Estimated by a model fitted to DFT

According to ML-estimated r2SCAN+rVV10, an YSb (100) [Fm$\bar{3}$m]/Sn (100) [I4$_{1}$/amd] junction has an ideal work of separation (W$_{sep}$) of 0.81 J m-2. At the ML-estimated r2SCAN+rVV10 level, a PdCu$_{3}$ (100) [Pm$\bar{3}$m]/SrMoO$_{4}$ (001) [I4$_{1}$/a] junction (remark: this method failed a lab check: work of separation) shows an ideal work of separation (W$_{sep}$) of 0.9 J m-2. At the ML-estimated r2SCAN+rVV10 level, a TmTl (100) [Pm$\bar{3}$m]/HfO$_{2}$ (100) [Pca2$_{1}$] junction (remark: this method failed a lab check: work of separation) shows an ideal work of separation (W$_{sep}$) of 2.87 J m-2. At the ML-estimated r2SCAN+rVV10 level, a TaTe$_{2}$ (20$\bar{1}$) [C2/m]/C (0001) [P6$_{3}$/mmc] junction shows an ideal work of separation (W$_{sep}$) of 0.33 J m-2. At the ML-estimated r2SCAN+rVV10 level, a LaCd (111) [Pm$\bar{3}$m]/CaMg$_{2}$Sb$_{2}$ (0001) [P$\bar{3}$m1] junction (remark: this method failed a lab check: work of separation) shows an ideal work of separation (W$_{sep}$) of 1.2 J m-2. According to ML-estimated r2SCAN+rVV10, a TiSi$_{2}$ (010) [Cmcm]/NiSi$_{3}$P$_{4}$ (100) [I$\bar{4}$2m] junction (remark: this method failed a lab check: work of separation) has an ideal work of separation (W$_{sep}$) of 2.27 J m-2. According to ML-estimated r2SCAN+rVV10, P63/mmc V2GaC(0001) on Cmcm YSi(010) has an ideal work of separation (W$_{sep}$) of 2.8 J m-2. According to ML-estimated r2SCAN+rVV10, a CuPd (110) coating on Ga-terminated 211 MAX-type Ti$_{2}$GaC (0001) (remark: this method has passed no lab check, and failed one on pairs that react) has a separation work of 3.61 J m-2. According to ML-estimated r2SCAN+rVV10, a RuB$_{2}$ (110) [Pmmn]/ScB$_{2}$ (0001) [P6/mmm] junction has an ideal work of separation (W$_{sep}$) of 4.59 J m-2. According to ML-estimated r2SCAN+rVV10, Pbcn FeAl3Si2(001) on I4/mmm TiAl3(001) has an ideal work of separation (W$_{sep}$) of 3.55 J m-2. At the ML-estimated r2SCAN+rVV10 level, Pm-3m Sr3BiN(100) on I41/a SrMoO4(112) shows an ideal work of separation (W$_{sep}$) of 0.86 J m-2. At the ML-estimated r2SCAN+rVV10 level, a W (100) [Im$\bar{3}$m]/Fe$_{4}$N (111) [Pm$\bar{3}$m] junction shows an ideal work of separation (W$_{sep}$) of 5.34 J m-2.